{"formula": "scandium tin oxide (Sc2SnO5)", "sg": "#63", "xc": "ML-r2SCANh", "remark": "without LO-TO splitting", "ω_max(Γ) [cm⁻¹]": 748}